Machine-learning estimates, not calculations

| Formula | Functional | Remark | Work of separation [J/m²] |
|---|---|---|---|
| orthorhombic CrB(021)/trigonal SrMg2Bi2(0001) interface | surrogate r2SCAN+rVV10 | this method failed a lab check: work of separation | 2 |
| orthorhombic YSi(010)/cubic ThN(110) interface | surrogate r2SCAN+rVV10 | - | 1.9 |
| fluorite-structured CdF2(110)–Nb(110) interface | surrogate r2SCAN+rVV10 | this method failed a lab check: a work of adhesion's change between two substrates | 2.5 |
| Fm-3m Ca(100) on P21/c Ca3WO6(001) | surrogate r2SCAN+rVV10 | this method failed a lab check: work of separation | 1.7 |
| Im-3m W(110) on C2/m Nb2Se(001) | surrogate r2SCAN+rVV10 | - | 2.5 |
| Cmmm Ta5B6(111) on Pm-3m ScAl3(100) | surrogate r2SCAN+rVV10 | - | 3.2 |
| orthorhombic Pd3S(001)/B2 TiRe(100) interface | surrogate r2SCAN+rVV10 | - | 4.5 |
| P21/m TiS3(10-1) on Pm-3m CsBr(110) | surrogate r2SCAN+rVV10 | - | 0.3 |